YTa2Te4 [Cmcm], (001) surface by ML-r2SCAN → tensile surface stress averaged over directions 0.43 N/m
Sc5Sn2Bi [I4/mcm, No. 140] by ML-r2SCAN → elastic constant (C12) 38 GPa
Cu3MnTe2S2 [C2, No. 5] by ML-r2SCAN → elastic constant (C66) 18.3 GPa
Li6USe6 [R-3m] by ML-r2SCAN shifted to the HSE06 gap → refractive index at 589 nm (along c) 2.65
4H-SiC(000-1)–TaSi2 interface by ML-r2SCAN with HSE06 band edges (remark: this method failed a lab check) → hole barrier 1.59 eV
BaAu2SnSe3S [P1, No. 1] by ML-HSE06 → refractive index 2.57
Ag4Ge3Pt6Se11 [P-43m], neutral Ag vacancy by ML-r2SCAN+rVV10 → change of the net moment by a vacancy 0.002 μB
Ca3Te2S [Immm, No. 71], 300 K by ML-r2SCAN+rVV10 → median speed (heat carriers) 2.31 km/s
Sc4HfCo5 [P4/mmm, No. 123] by ML-r2SCAN → interband ε2 (1.5 eV) 13.8
CaGa3Sn3Pd3 [P4/mmm] by ML-r2SCAN → sunlight absorbed by an opaque piece 31.4 %
amorphous O63H37 at 2.236 g/cm³ by ML-r2SCAN+rVV10 (remark: a learned potential made the glass) → mean bond length 1.668 Å
CaAu5Br12F6 [Cm] by ML-r2SCAN+rVV10 and r2SCAN → elastic constant (C33) 26 GPa
Si12H8INO2 [Fdd2, No. 43] by ML-r2SCAN+rVV10 → distance to the next valence band 0.002 eV
Ag2GaBSe4 [I-4, No. 82], (110) facet, from the bulk band edges by ML-HSE06 → electron affinity 4.05 eV
Sr2MgPt [Cmmm, No. 65] by ML-r2SCAN → volume 33.6 Å³ per atom
Y2Co2Se5 [C2/c, No. 15] by ML-r2SCAN+rVV10 and r2SCAN → hole polaron mass 1.48 m_e